Estimated by a model fitted to DFT

monoclinic HfO2, Ba–C defect pair (Ba(Hf)–C(i)); surrogate hybrid DFT (HSE06); binding energy Eb (> 0 is attractive) for Ba(Hf)[-2] + C(i)[+2] → (Ba(Hf)-C(i))[0]: 1.95 eV